Crystal, Space group, Case, Functional, Ionization energy [eV]
RbLaTa2O7 (rubidium lanthanum tantalate), "P4/mmm, tetragonal", "(001) face, from the bulk band edges", ML-r2SCAN+U, 4.75
Al2SeS2, "I4_1md, tetragonal", "(100) face, from the bulk band edges", ML-HSE06, 6.52